However they are worded, all statements below give machine-learned estimates of the named method's results, not calculations or measurements. Some random noise has been added.

In the case of Sb occupying one O site paired with substitutional Ag on the Al site at nearest-neighbour distance in rhombohedral LaAlO3, the binding energy (drop in energy from two distant neutral defects to one neutral pair) from estimated HSE06 is about 3.03 eV.
With estimated r2SCAN, the work of separation for pseudobrookite-type Ta3N5(110) coated with Pt(111), with an amount of B equivalent to 0.94 ML at the boundary (remark: not checked against measurements) is about 1.7 J/m².
The estimated HSE06 data give the binding energy (neutral pair relative to its separate neutral parts, positive if bound) for the Pt-on-In substitution in the first coordination shell of Ta occupying one In site in InGaZnO4 as -0.1 eV.
Our estimated r2SCAN+rVV10 estimate of the film-substrate work of separation (including relaxation, with the impurity remaining on the surface where it is more stable) for a film of NiAl(110) on NbN(001) (rock salt structure) with C at 8.6 atoms per nm² at the interface (remark: this method has passed no lab check, and failed one on pairs that react) is about 2.4 J/m².
Estimated HSE06 binding energy for the first-neighbour pair formed by an extra Zn atom between lattice sites and Cl at a site normally held by Si in silicon (remark: all defects neutral): about 2.7 eV.
In this work, the binding energy (cost of moving the two defects far apart, all species neutral) for one Ru atom in place of a host Al atom and the Hf-on-Al substitution on neighbouring sites in Al2O3 (R-3c) at the estimated HSE06 level is 1.87 eV.
As for a defect pair in germanium with substitutional Cu next to an extra Cl atom between lattice sites, the binding energy (neutral pair relative to its separate neutral parts, positive if bound) with estimated HSE06 comes out at 1.0 eV.
The binding energy (cost of moving the two defects far apart, all species neutral) for a single Cl interstitial adjacent to one Cd atom in place of a host Zn atom in ZnS, according to estimated HSE06, is about 1.03 eV.
The estimated r2SCAN relaxed separation work for K(110) on rock salt-type TiN(110) with an amount of S equivalent to 2.00 ML between them (remark: not checked against measurements) is about 1.9 J/m2.
For an interface holding a sheet density of 1.4e15 Cl atoms per cm² between Bi(0001) and Ga2O3(100) (β-gallia structure) (remark: this method failed a lab check: a work of adhesion's change between two substrates), the estimated r2SCAN+rVV10 work of adhesion (energy per area to part the interface into relaxed surfaces, leaving the impurity where the energy is lower) is about 0.21 J/m2.
Entry for the nearest-neighbour pair of W at a site normally held by Al and an interstitial Na atom in rhombohedral LaAlO3: estimated HSE06 neutral complex binding energy = 0.2 eV.
Note that the estimated r2SCAN relaxed work of adhesion for the TiN(001)/rock salt-type TaN(110) interface after the addition of 9.2 atoms/nm² of H (remark: not checked against measurements) is 0.2 J/m2.
For a complex of F at an interstitial site and the Sc-on-Si substitution at nearest-neighbour separation in SiGe (F-43m), estimated HSE06 gives the neutral-pair binding energy as 1.5 eV.
Estimated HSE06 | the Au_i defect added to a vacancy whose nearest neighbours include one N in germanium (remark: all defects neutral) | binding energy of the added interstitial | 4.30 eV
When the Ir(111)/rock salt-type KCl(001) boundary decorated with 0.60 ML of S (remark: this method failed a lab check: a work of adhesion's change between two substrates) is treated with estimated r2SCAN+rVV10, the relaxed work of separation (impurity left on the energetically preferred surface) is 0.4 J/m2.
We report the estimated r2SCAN relaxed separation energy per unit area for Ir(111) on orthorhombic perovskite-type CaSnO3(001) with 1.0e15 H atoms per square centimetre where the two meet (remark: not checked against measurements) as 0.7 J/m2.
The estimated r2SCAN+rVV10 data give the work of separation for the Nb(110)/Ru-ended caesium chloride-type RuSi(111) interface with a sheet density of 4.3e14 Mn atoms per cm² (remark: this method has passed no lab check, and failed one on pairs that react) as 4.6 J/m2.
